Calculated results with some random noise added

Calculations on beryllium interstitial migration in WSe$_2$ (P6$_3$/mmc) (bulk 2H, charge state +2) with approximate DFT-r2SCAN yield a 2D migration barrier in the (0 0 1) plane of 0.92 eV.

With approximate DFT-r2SCAN, we obtain for boron interstitial migration in HfSiO$_4$ (I4$_1$/amd) (zircon-type, charge state -1) a barrier to migration in the [0 1 0] direction of 0.96 eV.

With approximate DFT-r2SCAN, we obtain for nickel interstitial migration in ZnS (F$\bar{4}$3m) (zinc-blende, charge state +1, unpaired electrons: 1) (remark: The lowest form's or the saddle's largest moves, in the smaller cell and then in HSE06, add up to over 0.8 Å, so HSE06's value is less sure) a migration barrier for 3D percolation of 0.76 eV.

Calculations on migration of the $\mathrm{Cl_{O}}$–$\mathrm{V_{O}}$ pair in ZrSiO$_4$ (I4$_1$/amd) (zircon-type, charge state +1) with approximate DFT-r2SCAN (remark: At the highest saddle the closed shell isn't the lowest electronic state) yield a migration barrier for 3D percolation of 4.28 eV.

With approximate DFT-r2SCAN, we obtain for carbon interstitial migration in TiO$_2$ (I4$_1$/amd) (anatase, charge state +4) a migration barrier for 3D percolation of 1.39 eV.

With approximate DFT-r2SCAN, we obtain for chromium interstitial migration in Ga$_2$O$_3$ (C2/m) (β-phase, charge state +3, unpaired electrons: 3) (remark: In r2SCAN a form with the displaced host atom further from the guest, or the host further rearranged, lies up to 0.3 eV below the lowest compact form; By the program's test, r2SCAN's top is a crossing of two electronic states, and not a smooth saddle) a barrier to migration in the [0 0 1] direction of 1.16 eV.

With approximate DFT-HSE06, we obtain for tin interstitial migration in HfO$_2$ (P2$_1$/c) (monoclinic, charge state +4) a 2D migration barrier in the ($\bar{1}$ 0 2) plane of 2.3 eV.

Calculations on platinum interstitial migration in Y$_2$O$_3$ (Ia$\bar{3}$) (bixbyite, charge state 0) with approximate DFT-r2SCAN yield a migration barrier for 3D percolation of 1.19 eV.

Calculations on sulfur interstitial migration in InGaZnO$_4$ (P2/m) (ordered crystalline, charge state +2) with approximate DFT-HSE06 yield a barrier to migration in the [0 1 0] direction of 1.36 eV.

Calculations on migration of the $\mathrm{Cd_{Zn}}$–$\mathrm{V_{Zn}}$ pair in ZnSe (F$\bar{4}$3m) (zinc-blende, charge state -2) with approximate DFT-HSE06 yield a migration barrier for 3D percolation of 1.6 eV.

With approximate DFT-r2SCAN, we obtain for migration of the $\mathrm{Ti_{Ge}}$–$\mathrm{V_{Ge}}$ pair in GeO$_2$ (P4$_2$/mnm) (rutile, charge state -4) a barrier to migration in the [0 0 1] direction of 3.52 eV.

With approximate DFT-r2SCAN, we obtain for Co migration by the interstitial mechanism in Sc2O3 (Ia-3) (bixbyite, charge +3) (remark: r2SCAN's barrier changed by -0.30 eV from the smaller supercell to the larger, so it may not be converged in the cell's size; At the highest saddle the closed shell isn't the lowest electronic state; If the spin changes on the way, to 2 unpaired electrons, the barrier in r2SCAN in the smaller cell could be as low as 2.16 eV; If the spin changes on the way, to 4 unpaired electrons, the barrier in r2SCAN could be as low as 2.07 eV; If the spin changes on the way, to 4 unpaired electrons, the barrier in HSE06 could be as low as 1.94 eV) a migration barrier for 3D percolation of 3.17 eV.

With approximate DFT-r2SCAN, we obtain for lithium interstitial migration in AlN (P6$_3$mc) (wurtzite, charge state +1) a barrier to migration in the [0 0 1] direction of 1.22 eV.

With approximate DFT-HSE06, we obtain for Sn migration by the vacancy mechanism in SiC (P63mc) (4H, on Si's site, paired with a vacancy of Si, charge -2, unpaired electrons: 2) a 2D migration barrier in the (0 0 1) plane of 3.16 eV.

With approximate DFT-HSE06, we obtain for vanadium interstitial migration in CaF$_2$ (Fm$\bar{3}$m) (fluorite-type, charge state +3, unpaired electrons: 2) (remark: r2SCAN's barrier changed by -0.44 eV from the smaller supercell to the larger, so it may not be converged in the cell's size) a migration barrier for 3D percolation of 2.08 eV.

With approximate DFT-r2SCAN, we obtain for zinc interstitial migration in YOF (R$\bar{3}$m) (rhombohedral, charge state 0) a 2D migration barrier in the (0 0 1) plane of 0.98 eV.

With approximate DFT-r2SCAN, we obtain for migration of the $\mathrm{Cl_{O}}$–$\mathrm{V_{O}}$ pair in Al$_2$O$_3$ (C2/m) (θ-phase, charge state +3) a barrier to migration in the [0 1 0] direction of 2.55 eV.

Calculations on C migration by the interstitial mechanism in In2O3 (Ia-3) (bixbyite, charge +4) with approximate DFT-r2SCAN yield a migration barrier for 3D percolation of 2.17 eV.

With approximate DFT-r2SCAN, we obtain for tin interstitial migration in BAs (F$\bar{4}$3m) (zinc-blende, charge state +2) (remark: r2SCAN's barrier changed by +1.13 eV from the smaller supercell to the larger, so it may not be converged in the cell's size; In r2SCAN the search met a form with two or more host atoms on other elements' sites, 2.9 eV under the path's top) a migration barrier for 3D percolation of 2.88 eV.

With approximate DFT-r2SCAN, we obtain for migration of the $\mathrm{C_{O}}$–$\mathrm{V_{O}}$ pair in LiTaO$_3$ (R3c) (rhombohedral, charge state 0) (remark: The lowest form's or the saddle's largest moves, in the smaller cell and then in HSE06, add up to over 0.8 Å, so HSE06's value is less sure) a 2D migration barrier in the (0 0 1) plane of 2.48 eV.

Calculations on migration of the $\mathrm{Mn_{Mo}}$–$\mathrm{V_{Mo}}$ pair in Mo (Im$\bar{3}$m) (bcc) with approximate DFT-r2SCAN yield a migration barrier for 3D percolation of 1.37 eV.

Calculations on migration of the $\mathrm{Al_{Co}}$–$\mathrm{V_{Co}}$ pair in CoSi$_2$ (Fm$\bar{3}$m) (fluorite-type) with approximate DFT-r2SCAN yield a migration barrier for 3D percolation of 3.4 eV.

Calculations on antimony interstitial migration in AlAs (F$\bar{4}$3m) (zinc-blende, charge state +1) with approximate DFT-r2SCAN yield a migration barrier for 3D percolation of 0.52 eV.

With approximate DFT-HSE06, we obtain for He migration by the interstitial mechanism in SiO2 (P3221) (α-quartz, charge 0) a barrier to migration in the [0 0 1] direction of 0.48 eV.

Calculations on hydrogen interstitial migration in CdTe (F$\bar{4}$3m) (zinc-blende, charge state -1) with approximate DFT-r2SCAN yield a migration barrier for 3D percolation of 0.87 eV.

With approximate DFT-r2SCAN, we obtain for Sn migration by the vacancy mechanism in Co (P63/mmc) (hcp, on Co's site, paired with a vacancy of Co) a migration barrier for 3D percolation of 0.67 eV.

With approximate DFT-r2SCAN, we obtain for Zn migration by the vacancy mechanism in Cu (Fm-3m) (fcc, on Cu's site, paired with a vacancy of Cu) a migration barrier for 3D percolation of 0.71 eV.

Calculations on migration of the $\mathrm{Si_{Nb}}$–$\mathrm{V_{Nb}}$ pair in Nb (Im$\bar{3}$m) (bcc) with approximate DFT-r2SCAN yield a migration barrier for 3D percolation of 0.6 eV.

Calculations on Ga migration by the interstitial mechanism in MgO (Fm-3m) (rock-salt, charge +1) with approximate DFT-r2SCAN yield a migration barrier for 3D percolation of 1.52 eV.

With approximate DFT-r2SCAN, we obtain for migration of the $\mathrm{Te_{C}}$–$\mathrm{V_{C}}$ pair in C (Fd$\bar{3}$m) (diamond-cubic, charge state 0) (remark: r2SCAN's barrier changed by -0.51 eV from the smaller supercell to the larger, so it may not be converged in the cell's size) a migration barrier for 3D percolation of 10.54 eV.

With approximate DFT-r2SCAN, we obtain for Br migration by the interstitial mechanism in LaAlO3 (R-3c) (rhombohedral, charge +1) a migration barrier for 3D percolation of 1.46 eV.

With approximate DFT-r2SCAN, we obtain for iron interstitial migration in BeO (P6$_3$mc) (wurtzite, charge state 0, unpaired electrons: 2) a 2D migration barrier in the (0 0 1) plane of 0.11 eV.